Task: estimate the ML-r2SCAN result for Bi$_2$LaLi$_3$S$_6$ in C2/m.
Answer: hole effective mass 0.67 mₑ

Q: What does ML-r²SCAN+rVV10 with HSE06 band edges give for interstitial Te in Ca4Te3PtS3 in Pmn21 (remark: further charges may be stable)?
A: The trap level E$_t$ − E$_v$ (+/0) is 0.43 eV.

Task: estimate the ML-HSE06 result for the magnesium vacancy in Pt$_2$CoMgO$_6$ in Cmmm (remark: further charges may be stable).
Answer: trap level E$_t$ − E$_v$ (0/-) 0.40 eV

Q: What does ML-r2SCAN give for a dilute Pt impurity in body-centered cubic aluminium?
A: The solution energy relative to the elemental solute is -2.23 eV.

Q: What does ML-r²SCAN+rVV10 give for VCe$_2$La$_2$Na$_4$Se$_{10}$ in C2?
A: The formation enthalpy is -1.78 eV/atom.

Task: estimate the ML-r²SCAN with HSE06 band edges result for chlorine on the barium site in AgYBaF$_6$ in P$\bar{3}$1c (at the allowed chemical potentials that minimize its formation energy) (remark: further charges may be stable).
Answer: formation energy ΔE$_f$ with the Fermi level at the center of the bandgap 0.83 eV

Task: estimate the ML-r2SCAN result for Pr$_2$C$_2$H in C2/m.
Answer: electron-phonon resistivity at 300 K 43.2 μΩ cm

Q: What does ML-r2SCAN give for YMn6Ga6 in Immm?
A: The unscreened plasma frequency is 2.12 eV.